Neural-network predictions for real and hypothetical materials (not simulated directly).

Within ML-r²SCAN+rVV10 with HSE06 band edges, monolayer PdSe2 on a Ga(010) electrode (remark: this method failed a lab check) is found to have a Schottky barrier Φ_n of 0.93 eV. monolayer h-BN on a Ru(10-10) electrode was studied in ML-r²SCAN+rVV10 with HSE06 band edges (remark: this method failed a lab check), where its Schottky barrier Φ_n equals 2.38 eV. non-crystalline Si0.53Mg0.39La0.08O0.628N0.628 was studied in ML-r²SCAN with HSE06's shift (remark: a learned potential made the glass; this method failed a lab check), where its predicted Tauc bandgap E_g equals 4.80 eV. the La0.5Y0.5Al0.75In0.25O3/Ba0.5Pb0.5Zr0.5Ge0.5O3 heterojunction, coherently strained to (001)-oriented SrTiO3 was studied in an ML model of a dielectric-dependent hybrid with spin–orbit coupling (remark: this method failed a lab check), where its conduction band offset ΔE_c (positive if lower in La0.5Y0.5Al0.75In0.25O3) equals -1.81 eV. Within ML-r²SCAN, a neutral vacant Sn site in cubic Bi12SnO20 (I23, #197) (at the Sn-rich extreme) is found to have a formation energy E_f of 6.69 eV. the interface between Na(110) and MoSi2(101) was studied in ML-r²SCAN+rVV10 (remark: this method failed a lab check), where its reversible work per unit area to separate the interface into two free surfaces equals 1.51 J/m². Within ML-r²SCAN with HSE06 band edges, Sc vacancy in Sc5V3As2S20 (C2221) (in the growth that favours it most) (remark: further charges may be stable) is found to have a midgap formation energy of 1.61 eV. SiO2 with a Hf3Mg overlayer was studied in ML-r²SCAN (remark: a learned potential made the glass; this method failed a lab check), where its effective gate work function φ_m,eff equals 3.39 eV. Within ML-r²SCAN and r²SCAN+rVV10, K6InSe4Cl (P63mc) is found to have an electronic dielectric constant of 3.45. amorphous Sn53Lu29Zr10In8 oxide was studied in ML-r²SCAN (remark: a learned potential made the glass), where its zero-frequency dielectric constant equals 15.7. Within ML-r²SCAN, trigonal Ca2Ag2Sn (P3m1, #156) is found to have an ω_p of 2.06 eV. the AlSb0.1875As0.8125/Zn0.6875Hg0.3125Se heterojunction, coherently strained to (001)-oriented GaAs was studied in ML-HSE06 with spin–orbit coupling (remark: this method failed a lab check), where its conduction band offset ΔE_c (positive if lower in AlAs0.8125Sb0.1875) equals -0.71 eV. triclinic Cs2Hf2NpWS2O9 (P-1, #2) was studied in ML-r²SCAN, where its conduction-band effective mass equals 8.4 m₀. Within ML-r²SCAN, orthorhombic Cu2Mg2O3 (Pmm2, #25) is found to have a predicted VBM–CBM gap of 0.00 eV. Within ML-r²SCAN+rVV10, VB2(10-11) deposited on TiSi2(001) [Fddd] (remark: this method failed a lab check) is found to have a work per unit area to separate the interface into two free surfaces of 3.52 J/m². an AlB2-type YSi2(10-11) contact on RbNdSe2(0001) was studied in ML-r²SCAN+rVV10 with HSE06 band edges (remark: this method failed a lab check; 4f levels left out), where its Schottky barrier Φ_n equals 2.46 eV. Within ML-r²SCAN with HSE06 band edges, N on O's site in (H3O)LiSO4 (Pna21) (remark: further charges may be stable) is found to have a transition level ε(+1/0) measured from the VBM of 1.85 eV. Within ML-r²SCAN, ZrO2 with a Be3Tl overlayer, with 2 interfacial O atoms per nm² (remark: a learned potential made the glass; this method failed a lab check) is found to have an effective gate work function φ_m,eff of 3.62 eV. Within ML-r²SCAN, quasi-harmonic to first order, MoReB (Fmmm) is found to have an α_V/3 at 300 K (r2SCAN) of 5.5 ×10⁻⁶ K⁻¹. orthorhombic Sc3SbAs2 (Immm, #71) was studied in ML-r²SCAN+rVV10, where its G equals 54 GPa. Within ML-RPBE, orthorhombic Nb13Pd3(010) (Amm2, #38) is found to have an adsorption energy of atomic hydrogen at the GGA-RPBE level of -0.84 eV. The (001) surface of Ho2Cr2Ge3 (C2/m) was studied in ML-r²SCAN, where its workfunction equals 3.67 eV. Within ML-r²SCAN, orthorhombic Mg6Sn2Si (Immm, #71) is found to have a hole effective mass of 0.311 m₀. cubic ZrNi4Ag (F-43m, #216) was studied in ML-r²SCAN, where its ω_p equals 3.42 eV. Within ML-r²SCAN+rVV10 with HSE06 band edges, substitutional N on the Se site in monoclinic CuCd2AlSe4 (P21, #4) (under the most favorable growth conditions for the defect) (remark: further charges may be stable) is found to have a midgap formation energy of 2.82 eV. a V3Pd contact on Si(111), with S segregation was studied in ML-r²SCAN, where its specific interfacial energy equals -0.34 J/m². tetragonal manganese ferrite(101) (I41/a, #88) (from the bulk band edges) was studied in ML-HSE, where its IP equals 5.21 eV. orthorhombic C4H5As3O5 (Cmc21, #36) was studied in ML-r²SCAN+rVV10, where its hole effective mass equals 3.18 m₀. Within ML-r²SCAN+rVV10 with HSE06 band edges, monolayer MoSi2N4 on a VTe2 electrode (remark: this method failed a lab check) is found to have a Schottky barrier Φ_n of 1.12 eV. Within ML-HSE, non-crystalline Si0.81Ta0.19O1.739N0.237 (remark: a learned potential made the glass) is found to have a predicted bandgap energy with band tails included of 3.89 eV. Within ML-r²SCAN+U, rhombohedral Li2MnW2O8 (R-3, #148) is found to have a G of 44.5 GPa. Within ML-r²SCAN, cubic GeNb2S4(111) (Fd-3m, #227) is found to have an E_surf of 0.36 J/m².